compound & space group & theory & remark & result \\
\hline
glassy 61.3Al$_2$O$_3$–24.2TeO$_2$–14.5TiO$_2$ (mol%) & - & ML-r2SCAN+rVV10 & a learned potential made the glass & Young's modulus 130 GPa \\
KGa$_2$F$_7$ & No. 65 & ML-r2SCAN meta-GGA & - & electron effective mass m* 0.6 m_e \\
Sc$_3$Ir$_5$B$_2$ & No. 127 & ML-r2SCAN meta-GGA & - & estimated electronic band gap 0.0 eV \\
Sm4Si2O7Se3 & I41/amd & ML-r2SCAN meta-GGA & - & effective mass (holes) 1.5 m_e \\